Surrogate-model predictions

Formula, Symmetry, Case, Functional, Result
bulk 2H-WS2, -, "Mo atom at an interstitial site, q = 0", ML-r2SCAN, migration barrier 1.26 eV
SiC, P63mc, "-2 state of vacancy-mediated Ba_C (V_C partner), 4H", surrogate r2SCAN, migration barrier 4.64 eV
MoS2, P63/mmc, "W migration by the interstitial mechanism, bulk 2H, charge +2", ML-estimated r2SCAN, activation energy for migration 1.32 eV
TiO2, P42/mnm, "vacancy-mediated fluorine diffusion, rutile, on O's site, paired with a vacancy of O, charge +1", ML-predicted r2SCAN, migration barrier 1.99 eV
ZnTe, F-43m, "+1 state of Lu interstitial, zinc-blende", ML-predicted r2SCAN, migration barrier 1.17 eV
Al, -, "vacancy-mediated O_Al (V_Al partner), fcc", surrogate r2SCAN, hopping barrier for long-range diffusion 0.83 eV
bixbyite Y2O3, -, "As_O–V_O complex, q = -1", ML-predicted r2SCAN, diffusion barrier 3 eV
CdTe, F-43m, "I migration by the interstitial mechanism, zinc-blende, charge +3", ML-r2SCAN, migration enthalpy 1.03 eV
ZrO2, P21/c, "migration of interstitial Ta, monoclinic, charge +4", surrogate r2SCAN, migration barrier 2.3 eV
BeO, P63mc, "Br atom at an interstitial site in the -1 charge state, wurtzite", surrogate HSE06, migration barrier 1.86 eV
Al2O3, -, "As interstitial with charge +1, corundum", ML-predicted r2SCAN, activation energy for migration 2.17 eV
Si2N2O, Cmc21, "migration of interstitial Co, orthorhombic, charge +2", ML-HSE06, migration barrier 0.39 eV
SiO2, P3221, "interstitial beryllium diffusion, α-quartz, charge 0", ML-predicted r2SCAN, migration enthalpy 1.27 eV
NiSi2, Fm-3m, "B migration by the vacancy mechanism, fluorite-type, on Ni's site, paired with a vacancy of Ni", surrogate r2SCAN, migration energy 2.74 eV
GaSb, F-43m, "vacancy-mediated Hf diffusion, zinc-blende, on Ga's site, paired with a vacancy of Ga, charge -2", estimated r2SCAN, energy barrier for diffusion (excluding formation) 1.9 eV
YOF, R-3m, "Ba substituting Y and migrating via a Y vacancy [-4], rhombohedral", ML-HSE06, kinetic barrier to long-range diffusion 2.96 eV